CaBe2Ge2-type YIr2Si2 by ML-DFT-r2SCAN -> net magnetic moment μ 0.000 Bohr magnetons per atom